Approximate values from a learned model (not first-principles results):

| Formula | Symmetry | Functional | Remark | Result |
|---|---|---|---|---|
| Sc2Se2Te(001) | C2/m | ML-DFT (r2SCAN) | - | γ_surf 0.4 J m-2 |
| FH7Mg2O8P4 | C2/c | ML-r2SCAN+rVV10 | without LO-TO splitting | highest Γ-point phonon frequency 2633 1/cm |